Estimated by a model fitted to DFT

ML-estimated HSE06 gives a lithium-on-zinc substitution neighboring an interstitial vanadium atom in wurtzite zinc oxide (P63mc) (remark: shallow levels aren't counted) a transition level ε(+/0) measured from the VBM of 2.46 eV.